Estimated by a model fitted to DFT

film of LaCu2(0001) (P6/mmm) on TiAlN2(001) (P4/mmm) [rock salt (100)] by surrogate r2SCAN+rVV10 → work of separation 2.28 J/m²
Pnma Sb2S3(100) on R-3m Sr3V2O8(01-12) by surrogate r2SCAN+rVV10 → work of separation 0.44 J/m²